Estimates, from a fitted model

# ML-estimated forbidden gap [electronvolts]
Ba4Mn3O7(BO3), 1.86
Cu2HgSn0.4Ge0.6Se4, 0.68
K2MgS8Sn3, 2.38
S4SnSrZn, 2.86
La0.135Ga0.3468Al0.0182In0.5P, 1.50
CdBi3.2As0.8Sn2S9, 1.19
BaDy2In2SeO9, 3.98
CrBi0.99Sc0.01Se3, 0.40
I4InKO12, 4.17
SiO0.8S1.2, 5.22
ZnCu1.77Ag0.23SnSe4, 1.00
Tl0.8Sn0.6In0.4Se2, 1.30
MnYb2NiO6, 1.58
Ba3O6PtZn (space group R-3c, rhombohedral), 2.65
Li0.2Na0.8GeCl3, 3.94
Fe2S6W, 1.14